Within ML-DFT (r2SCAN), Ba₂₄Hf₅IrO₃₆ (P3̄) is found to have a bulk modulus of 84 GPa.

Within ML-DFT (r2SCAN), Na₂CuV₂O₄F₆·2H₂O (P2₁/c) is found to have a mean electron effective mass of 21.4 m_e.

ScTaO₄ (Pbcn) was studied in ML-r2SCAN, quasi-harmonic to first order, where its mean linear thermal expansion at 300 K by r2SCAN equals 4.3 10⁻⁶/K.

Mg₆NiMnO₈ (P4/mmm) was studied in ML-r2SCAN+U and HSE06, where its electronic permittivity equals 3.43.